# Predictions of a model fitted to DFT for materials that may not exist (not calculations)

ML-r2SCAN with hybrid band edges gives a-Ca0.8Si0.2O1.2 on Si3Ge (remark: a learned potential made the glass; this method failed a lab check) an electron barrier of 1.85 eV.
ML-r2SCAN+rVV10 with HSE06 band edges predicts that a SnF3(111)/zirconium diselenide (0001) junction has a valence offset (film less substrate) of -1.27 eV.
an ML model of a dielectric-dependent hybrid+SOC gives a lead titanate/silver niobate heterostructure, (001) orientation, at the in-plane lattice constant of KTaO3 (remark: this method failed a lab check) an electron barrier from the first layer into the second of -0.45 eV.
ML-r2SCAN with HSE06 band edges gives Al on Zn's site in ZnSnO3 (R3c) (in the growth that favours it most) (remark: further charges may be stable) a formation energy with Fermi level in mid gap of -1.12 eV.
ML-HSE06+SOC predicts that an AlxGa1−xP (x = 0.375)/InxAl1−xP (x = 0.0625) heterostructure, (110) orientation, at the in-plane lattice constant of GaAs0.5P0.5 (remark: this method failed a lab check) has an electron barrier from the first layer into the second of -0.32 eV.
ML-r2SCAN on a learned potential's paths gives Y migration by the vacancy mechanism in Cs3YBiSb (Ccc2) (charge: 3, path: the easiest) a migration barrier of 1.13 eV.
ML-r2SCAN+rVV10 predicts that the (0 1 0) face of AgScSnSe4 (Imma) has a work function of 5.61 eV.
ML-r2SCAN+U predicts that Cu3Re2O10 (P-1) has a mean electron mass of 15.1 m_e.
ML-HSE06 gives NiC2O5 (Cmcm) (remark: without LO-TO splitting) a top optical phonon of 1727 cm-1.
ML-r2SCAN+rVV10 with HSE06 band edges gives 1L tin selenide supported on rhodium ditelluride (remark: this method failed a lab check) an electron barrier of 1.31 eV.
ML-r2SCAN predicts that a-Al0.39Ti0.3Ta0.2Si0.11O1.905 (remark: a learned potential made the glass) has a formation energy of -3.00 eV/atom.
ML-r2SCAN gives Al3In5Ga5Cu2 (Imm2) an estimated band gap of 0.00 eV.